Rough figures, taken from calculations and perturbed at random

1. baddeleyite-type HfO2, O vacancy: approximate HSE06 ε(0/-1) referenced to the valence band edge 5.33 eV